A fitted model's guesses for materials that may not exist (not simulated directly)

When F on O's site in Bi2GeO5 (Cmc21) (in the growth that favours it most) is calculated with ML-r²SCAN with HSE06 band edges (remark: further charges may be stable), the defect formation energy E^f for a mid-gap Fermi level is -0.08 eV.
We ran an ML model of the study of a defect (r²SCAN, against HSE06's band edges) on a Na-on-Cd substitution (Na_{Cd}) in Ga5Cd10Cu4LiS20 (P2) (remark: further charges may be stable) and found that its defect formation energy E_f (E_F at midgap, most favorable chemical potentials) is 0.30 eV.
We ran ML-r²SCAN with HSE06 band edges on Mg on In's site in Ba2MgIn2P4 (C2/m) (in the growth that favours it most) (remark: further charges may be stable) and found that its defect formation energy E^f for a mid-gap Fermi level is 0.02 eV.
We ran ML-r²SCAN+rVV10 with HSE06 band edges on Te on Mg's site in Mg2TeS (I-42d) (in the growth that favours it most) (remark: further charges may be stable) and found that its defect formation energy E^f for a mid-gap Fermi level is 2.07 eV.
We ran ML-r²SCAN with HSE06 band edges on a Pd-on-Al substitution (Pd_{Al}) in orthorhombic LuAP (under the most favorable growth conditions for the defect) (remark: further charges may be stable) and found that its defect formation energy E^f for a mid-gap Fermi level is 1.81 eV.
We ran an ML model of the study of a defect (r²SCAN, against HSE06's band edges) on interstitial H in ZnTiO3 (R-3) (remark: further charges may be stable) and found that its defect formation energy E_f (E_F at midgap, most favorable chemical potentials) is 0.40 eV.
We ran ML-r²SCAN with HSE06 band edges on a Sb-on-Si substitution (Sb_{Si}) in SiB3 (silicon triboride) (Imma) (under the most favorable growth conditions for the defect) (remark: further charges may be stable) and found that its defect formation energy E^f for a mid-gap Fermi level is 0.69 eV.
We ran an ML model of the study of a defect (r²SCAN, against HSE06's band edges, with one trapped carrier's self-interaction removed) on an O-on-Pt antisite defect (O_{Pt}) in PtZnO3 (R-3) (remark: further charges may be stable) and found that its defect formation energy E_f (E_F at midgap, most favorable chemical potentials) is 4.96 eV.